Estimates, from a fitted model

# ML-estimated low-frequency dielectric constant; ML-estimated band gap [electron volts]; ML-estimated atomic volume Ω [Å³]; ML-estimated thermal conductivity [W/(m K)]; ML-estimated modulus of rigidity [GPa]
Sr3SiI2O4 8.4, 5.06, 21.8, 1.6, 23
TiBa2Se4 15.1, 1.54, 30.5, 0.70, 15
Sm1.7568Sc0.0732Ta15Cl32 8.3, 1.35, 23.6, 1.6, 16
Ca6LaAlSi4O17 10.6, 6.96, 12.92, 2.4, 56
NaH2(IO3)3 8.2, 4.18, 13.64, 0.9, 16
Ba1.92Nd0.04Ce0.04Mg0.85Ni0.15Ge2O7 9.1, 4.18, 16.04, 1.9, 37
NdLi5C2SeO11 8.8, 5.34, 10.99, 1.4, 31
TaScGd2O7 28.9, 4.53, 12.95, 1.2, 90